Neural-network predictions

Formula & Space group & Case & Functional & Remark & Valence band maximum below the vacuum level [eV] \\
\hline
SrSmInO₄ & I4mm & (105) face & ML-DFT-r2SCAN & 4f levels left out & 5.12 \\
SiAs2Se4 & P42/m & (100) surface & ML-r²SCAN+rVV10 & - & 5.55 \\
magnesium dimolybdate & P2₁ & (001) face & ML-DFT-r2SCAN & - & 8.74 \\
BaSi(VO₄)₂ & C2/m & (11-2) face & ML-DFT-r2SCAN & - & 7.64 \\
gadolinium zirconate pyrochlore & - & (110) face & ML-DFT-r2SCAN & - & 5.53 \\
MoSb₂O₆ & P-1 & (1-10) face & ML-DFT-r2SCAN & - & 6.61 \\
La3ScGe3N8 & R-3c & (01-12) surface & ML-DFT-r2SCAN & - & 3.79 \\
SmVO3 & Pnma & (112) surface & ML-DFT-r2SCAN & 4f levels left out & 3.88 \\
KSiTe & Fm-3 & (210) face & ML-r²SCAN+rVV10 & - & 3.92 \\
NaAuS2 & P21/c & (100) surface & ML-r²SCAN+rVV10 & - & 4.51 \\
Ba₂Co₂O₅ & Cmce & (111) face & ML-DFT-r2SCAN & - & 3.79 \\
Cs₂HgTiTe₄ & C2/c & (001) face & ML-r²SCAN+rVV10 & - & 4.41 \\
CoHfS3 & Pnma & (101) surface & ML-DFT-r2SCAN & - & 5.57 \\
Sc₂CdNiRh₂O₈ & C2 & (111) face & ML-DFT-r2SCAN & - & 4.28 \\
K₂Ta₃Nb₃O₁₂ & P-62m & (0001) face & ML-r²SCAN+rVV10 & - & 1.84 \\
AgInTeS & Cc & (010) face & ML-DFT-r2SCAN & - & 5.67 \\
HgZn(NH₂)F₃ & Pmn2₁ & (110) face & ML-DFT-r2SCAN & - & 6.89 \\
TiCo₂CuTe₂O₁₀ & Cmcm & (011) face & ML-DFT-r2SCAN & - & 5.63 \\
double perovskite Rb₂NaInF₆ & - & (110) face & ML-r²SCAN+rVV10 & - & 8.01 \\
KSrP3O9 & P-1 & (201) surface & ML-r²SCAN+rVV10 & - & 7.19 \\
Sr5Sn2As6 & Pbam & (010) surface & ML-r²SCAN+rVV10 & - & 2.41 \\
Sc₂TiS₅ & P-1 & (101) face & ML-r²SCAN+rVV10 & - & 6.36 \\
SrSm₂Se₄ & I-42d & (100) face & ML-DFT-r2SCAN & 4f levels left out & 4.92 \\
Ni₃MoO₆ & P2₁/c & (11-1) face & ML-DFT-r2SCAN & - & 6.15 \\